Formula & Space group & Method & Resistivity at 300 K [μΩ cm] \\
\hline
orthorhombic SrRu₂Si₂ & Ima2 & ML-r²SCAN & 42.3 \\
rhombohedral Zr₃Co & R3̄c & ML-r²SCAN & 132 \\